Machine-learning estimates, not calculations

P4/mbm V3B2(100) on I-42d CuBSe2(110)
functional: surrogate r2SCAN+rVV10
remark: this method failed a lab check: work of separation
work of separation: 2.99 J m⁻²

cubic Yb (110)/cubic TiN (100) interface
functional: surrogate r2SCAN+rVV10
work of separation: 1.26 J m⁻²

Fm-3m ZrO2(110) on F-43m LiAlSi(110)
functional: surrogate r2SCAN+rVV10
work of separation: 1.41 J m⁻²

tetragonal TiAlN₂ (110) [rock salt (100)]/orthorhombic VB (001) interface
functional: surrogate r2SCAN+rVV10
work of separation: 3.05 J m⁻²

cubic Na₂Se (111)/hexagonal MoS₂ (0001) interface
functional: surrogate r2SCAN+rVV10
work of separation: 0.28 J m⁻²

tetragonal MoO₂ (100)/tetragonal SnO₂ (101) interface
functional: surrogate r2SCAN+rVV10
remark: this method failed a lab check: work of separation
work of separation: 1.48 J m⁻²

cubic ScSe (100)/tetragonal Cu₂CdSiTe₄ (103) interface
functional: surrogate r2SCAN+rVV10
remark: this method failed a lab check: work of separation
work of separation: 0.74 J m⁻²

Mg (0001) bonded to spinel-type ZnAl₂O₄ (001)
functional: surrogate r2SCAN+rVV10
remark: this method failed a lab check: a work of adhesion's change between two substrates
work of separation: 1.01 J m⁻²

cubic Ir (111)/tetragonal CuInSe₂ (101) interface
functional: surrogate r2SCAN+rVV10
remark: this method failed a lab check: work of separation
work of separation: 1.85 J m⁻²

cubic KHgF₃ (110)/SiC (110) (F-43m) interface
functional: surrogate r2SCAN+rVV10
work of separation: 3.84 J m⁻²

R-3c Zr3O(10-11) on P21212 Pd7Se4(010)
functional: surrogate r2SCAN+rVV10
work of separation: 3.92 J m⁻²

tetragonal TiAl (101)/hexagonal Zr₅Al₃C (0001) interface
functional: surrogate r2SCAN+rVV10
work of separation: 3.17 J m⁻²

cubic ZrRh₃ (110)/tetragonal NbIr (110) interface
functional: surrogate r2SCAN+rVV10
work of separation: 5.28 J m⁻²

cubic Nb (110)/tetragonal MoB (001) interface
functional: surrogate r2SCAN+rVV10
work of separation: 5.11 J m⁻²

hexagonal TiSe (10-10)/rhombohedral CdCl₂ (0001) interface
functional: surrogate r2SCAN+rVV10
remark: this method failed a lab check: work of separation
work of separation: 0.2 J m⁻²

cubic K₂SiF₆ (111)/hexagonal MoS₂ (0001) interface
functional: surrogate r2SCAN+rVV10
work of separation: 0.22 J m⁻²